Crystal; Symmetry; Theory; Predicted absorption onset energy minus bandgap [eV]
Cd₂(VO₄)(OH); P1̄, triclinic; ML-r2SCAN shifted to the HSE06 gap; 0.22
Li2CeHgGeBr8; R-3; ML-r2SCAN+rVV10 shifted to the HSE06 gap; 0.13
C₁₂H₁₃PO₃RuSi; P1̄, triclinic; ML-r2SCAN+rVV10 shifted to the HSE06 gap; 0.06
C18Cl10BrFNNiS10; P1; ML-r2SCAN+rVV10 shifted to the HSE06 gap; 0.06
Ca₂Sc₃Ga₇O₁₇; R3̄, rhombohedral; ML-r2SCAN shifted to the HSE06 gap; 0.10
Rb₃ThScAsS₁₀; Pc, monoclinic; ML-r2SCAN+rVV10 shifted to the HSE06 gap; 0.19
Rb2LaUTe4; P2/m; ML-r2SCAN+rVV10 shifted to the HSE06 gap; 0.06
Ni₂CoF₆; P2₁/c, monoclinic; ML-r2SCAN+U shifted to the HSE06 gap; 0.36